formula; symmetry; case; method; remark; defect formation energy at mid-gap [eV]
ordered LiTa0.125Nb0.875O3; R3, No. 146; substitutional nitrogen impurity at the oxygen site, at the allowed chemical potentials that minimize its formation energy; ML-r²SCAN with HSE06 band edges; further charges may be stable; 2.32